Surrogate-model predictions

{"formula": "ferroelectric orthorhombic HfO2", "case": "tungsten atom occupying a hafnium site paired with a cobalt atom at an interstitial site", "xc": "estimated HSE06", "binding energy of the complex formed via W_Hf(+2) + Co_i(+3) → W_Hf–Co_i(+5) [eV]": -0.79}